# Output of a DFT surrogate for materials that may not exist (not calculations)

| Crystal | Space group | Method | Predicted least direct gap with spin-orbit coupling [eV] |
|---|---|---|---|
| Li2MoWBr2O12 | P-31c, No. 163 | ML-HSE06 | 3.83 |